According to ML-HSE06, on the structure from r2SCAN, of the electrons alone, at long wavelengths, BaCa3Mn4O12 (R-3m) has a birefringence of 0.135.
At the ML-r2SCAN level, ZnSnB<sub>2</sub>O<sub>6</sub> (Pmmm) shows a birefringence of 0.079.
At the ML-r2SCAN+U and HSE06 level, WNiDyNaO<sub>6</sub> (P2<sub>1</sub>) shows a birefringence of 0.057.
According to ML-HSE06, K4Ga3Ge3O12I (P21/m) has a birefringence of 0.020.
At the ML-HSE06 level, Ca(VO)2(MnO4)2 (Fdd2) shows a birefringence of 0.269.
At the ML-r2SCAN level, AlCu<sub>2</sub>BS<sub>4</sub> (I-4) shows a birefringence of 0.021.
At the ML-r2SCAN+U and HSE06 level, PuWO4 (P2/c) shows a birefringence of 0.302.
At the ML-HSE06 level, Sn<sub>2</sub>Mg<sub>3</sub>Cs<sub>2</sub>S<sub>8</sub> (P-1) shows a birefringence of 0.101.
According to ML-r2SCAN and r2SCAN+rVV10, AsSe<sub>2</sub> (C2/m) has a birefringence of 1.404.
At the ML-HSE06 level, BaHfOF4 (Pbcm) shows a birefringence of 0.072.
According to ML-HSE06, ordered AlSb<sub>0.5</sub>P<sub>0.5</sub> (P-4c2) has a birefringence of 0.015.
At the ML-r2SCAN level, Na3Si(BO3)2 (P21/c) shows a birefringence of 0.041.
According to ML-HSE06, Gd10Co3RuO24 (C2/m) has a birefringence of 0.265.
According to ML-HSE06, Sr<sub>6</sub>Te<sub>5</sub>S (C2/m) has a birefringence of 0.003.
According to ML-r2SCAN, of the electrons alone, at long wavelengths, In<sub>3</sub>Mg<sub>3</sub>Hg<sub>3</sub>Na<sub>2</sub>CsSe<sub>12</sub> (I222) has a birefringence of 0.106.
At the ML-r2SCAN+rVV10 and HSE06 level, CsPdCl3 (I41/amd) shows a birefringence of 0.242.